Output of a DFT surrogate for possibly hypothetical materials (not simulated directly).

When BiLuO3/KTa0.75Nb0.25O3 on LaInO3(001) is calculated with an ML model of a dielectric-dependent hybrid+SOC (remark: this method failed a lab check), the electron barrier from the first layer into the second is -1.08 eV. We ran ML-DFT-r2SCAN on AgFe2Al5 (space group Cmme, orthorhombic) and found that its energy of formation is -0.16 eV/atom. When CaMg2ScCd2Fe2O12 (space group P21) is calculated with ML-r2SCAN+U, the shear modulus is 68 GPa. When the TiS2/MoSi2N4 monolayer contact is calculated with ML-r2SCAN+rVV10 with HSE06 band edges (remark: this method failed a lab check), the electron barrier is 1.94 eV.